Q: What does ML-r2SCAN+rVV10 give for amorphous Ta$_2$O$_5$-SiO$_2$-SrO (31.2 mol% SiO$_2$ and 27 mol% SrO, balance Ta$_2$O$_5$) (remark: a learned potential made the glass)?
A: The E$_{form}$ is -3.1 eV per atom.

Q: What does ML-r2SCAN+rVV10 give for amorphous TiO$_2$-HfO$_2$-SiO$_2$ (29 mol% HfO$_2$ and 11 mol% SiO$_2$, balance TiO$_2$) (remark: a learned potential made the glass)?
A: The E$_{form}$ is -3.4 eV per atom.